Machine-learning estimates, not calculations

Within ML-predicted r2SCAN+rVV10, rhombohedral PtCoO$_{2}$(11-20) on top of tetragonal Ba$_{2}$HfS$_{4}$(110) (remark: this method failed a lab check: work of separation) is found to have a work of separation W$_{sep}$ of 1.45 J/m2.